A fitted model's guesses for possibly hypothetical materials (not calculations)

LaTi3CoP2 (No. 62) | ML-r2SCAN | colour CIELAB (L*) 75.5
CaMg4Ga2 (No. 65) | ML-r2SCAN | colour CIELAB (L*) 85.8
Zr3Ag4Sb4 (Immm) | ML-r2SCAN+rVV10 | colour CIELAB (L*) 75.3
V4SnC2Au (No. 187) | ML-r2SCAN | colour CIELAB (L*) 79.1
FeAl3Cu3 (P63/m) | ML-r2SCAN | colour CIELAB (L*) 80.5
RuCr (No. 74) | ML-r2SCAN | colour CIELAB (L*) 84.4
Rh2CuIn (No. 59) | ML-r2SCAN | colour CIELAB (L*) 80.4
SrCa2Pd (No. 63) | ML-r2SCAN | colour CIELAB (L*) 84.5